Machine-learning estimates, not calculations

We ran ML-HSE on an interstitial copper atom paired with an interstitial vanadium atom in low quartz (SiO₂) (remark: shallow levels aren't counted) and found that its transition level below conduction band (+3/+2) is 5.33 eV.

When a Li_i interstitial beside Cl at a N site in wurtzite GaN is calculated with ML-HSE06 (remark: shallow levels aren't counted), the energy of the +3/+1 transition below the conduction band bottom is 0.69 eV.

We ran ML-estimated HSE06 on F on the C sublattice as a nearest neighbour of a single Bi atom replacing C in 3C-SiC (remark: shallow levels aren't counted) and found that its +2/+1 transition level relative to the CBM (downward) is 0.6 eV.